Machine-learning estimates, not calculations

With ML-estimated HSE06, we obtain for the Cd_Y-Cu_i complex in cubic Y2O3 (Ia-3) (remark: shallow levels aren't counted) a location of ε(+1/0) above the valence band edge of 2.56 eV.